Surrogate-model predictions

estimated r2SCAN+rVV10 run on zinc-blende AlSb(110) covered by chalcopyrite CuInTe2(110) finished: work of separation = 1.2 J/m²
estimated r2SCAN+rVV10 run on P-62m TaN(10-10) on Fm-3m ZrC(100) finished: work of separation = 2.7 J/m²
estimated r2SCAN+rVV10 run on L-Mg2NF(101) covered by hexagonal Hf(0001) (remark: this method failed a lab check: work of separation) finished: work of separation = 1.7 J/m²
estimated r2SCAN+rVV10 run on CoAl(110) coating on NbC(110) (remark: this method has passed no lab check, and failed one on pairs that react) finished: work of separation = 3.8 J/m²
estimated r2SCAN+rVV10 run on Pm-3m YZn(111) on P-6m2 LiPd(10-10) finished: work of separation = 3.1 J/m²
estimated r2SCAN+rVV10 run on CuZn(110) coating on N-terminated Ta2N(−12−11) (remark: this method has passed no lab check, and failed one on pairs that react) finished: work of separation = 2.6 J/m²
estimated r2SCAN+rVV10 run on tetragonal HfO2(001) covered by orthorhombic K2PtS2(011) finished: work of separation = 0.5 J/m²
estimated r2SCAN+rVV10 run on tetragonal Ca4Sb2O(001) covered by chalcopyrite AgGaTe2(101) finished: work of separation = 0.5 J/m²
estimated r2SCAN+rVV10 run on orthorhombic IrSi(011) covered by hexagonal Pt2Ge(10-10) finished: work of separation = 2.9 J/m²
estimated r2SCAN+rVV10 run on C15 ScNi2(110) covered by tetragonal Nb5Si3(100) finished: work of separation = 4.3 J/m²
estimated r2SCAN+rVV10 run on hexagonal Dy(10-10) covered by orthorhombic LaRh(111) finished: work of separation = 2 J/m²
estimated r2SCAN+rVV10 run on P21/c Pd7Se2(10-1) on I4/mmm Na4OI2(001) (remark: this method failed a lab check: work of separation) finished: work of separation = 0.5 J/m²
estimated r2SCAN+rVV10 run on tetragonal SnF4(001) covered by cubic VH2(110) (remark: this method failed a lab check: work of separation) finished: work of separation = 1.7 J/m²
estimated r2SCAN+rVV10 run on Fd-3m HfMo2(110) on Fm-3m ScB12(110) finished: work of separation = 6.4 J/m²
estimated r2SCAN+rVV10 run on trigonal Sc2C(01-11) covered by hexagonal Zr(10-11) finished: work of separation = 2.7 J/m²
estimated r2SCAN+rVV10 run on cubic LaPt2(100) covered by cubic CoSi(100) finished: work of separation = 2.8 J/m²